Approximate values from a learned model for possibly hypothetical materials (not simulated directly):

compound	symmetry	theory	static dielectric constant ε0
SrDy2S4	I41/amd, no. 141	ML-hybrid DFT (HSE06)	13.5